Learned estimates of DFT results for materials that may not exist.

Compound & Symmetry & System & Theory & Remark & Result \\
\hline
interface of β-(AlxGa1−x)2O3 (x = 0.375) with β-(AlxIn1−x)2O3 (x = 0.75), (−201) orientation, at the in-plane lattice constant of β-Ga2O3 & - & - & an ML model of a dielectric-dependent hybrid with spin–orbit coupling & this method failed a lab check & valence band step from β-Al1.5In0.5O3 to β-Al0.75Ga1.25O3 -0.06 eV \\
Mg4W4Mo3N14 & P-6m2, No. 187 & - & ML-DFT (r2SCAN) & - & shear modulus 204 GPa \\
interface of CdS1−xTex (x = 0.375) with ZnTe, (110) orientation, at the in-plane lattice constant of CdSe & - & - & ML-HSE06 with spin–orbit coupling & this method failed a lab check & valence band step from ZnTe to CdS0.625Te0.375 -0.51 eV \\
H24C22Cl4O3 & R-3m, No. 166 & - & ML-r2SCAN+rVV10 & - & shear modulus 5.8 GPa \\
C9H17NS2 & P-1, No. 2 & - & ML-r2SCAN+rVV10 & - & average electron effective mass 3.7 m_e \\
non-crystalline 54.6Al2O3–30.6Nb2O5–14.8HfO2 (mol%) & - & - & ML-r2SCAN+rVV10 & a learned potential made the glass & Young's modulus E 126 GPa \\
BaSr2Eu6Zn3 & P63mc, No. 186 & - & ML-r2SCAN+rVV10 & - & predicted bandgap energy 0.00 eV \\
Ta7B & Pm-3 & - & ML-DFT (r2SCAN) & - & predicted bandgap energy 0.00 eV \\
MgMn2Se4 & Fd-3m, No. 227 & - & ML-DFT-PBEsol & - & ρ(300 K) 104 μΩ·cm \\
CaYAgS3 & C2/m, No. 12 & Ag diffusing interstitially, ion charge: 2, path: the easiest & ML-r2SCAN+rVV10 on a learned potential's paths & - & migration energy 0.32 eV \\
GaNi2Pt & P-1, No. 2 & - & ML-DFT-PBEsol & - & ρ(300 K) 13.2 μΩ·cm \\
CoAl(110) on NaCl(110) (rock salt structure) & - & - & ML-r2SCAN+rVV10 & this method failed a lab check & interfacial cleavage energy 0.47 J/m² \\
AlV/a-HfO2 interface & - & - & ML-DFT (r2SCAN) & a learned potential made the glass & unrelaxed work of separation 2.05 J/m² \\
La5Re2O12 & C2/m & - & ML-DFT (r2SCAN) & - & high-frequency dielectric constant ε_∞ (r2SCAN) 5.65 \\
SrMgO2 & R-3m, No. 166 & (01-12) slab & ML-r2SCAN+rVV10 & - & E_vac − E_VBM 3.72 eV \\
K2GaO3 & Cmc21, No. 36 & - & ML-r2SCAN+U & - & ΔH_f -1.69 eV atom⁻¹ \\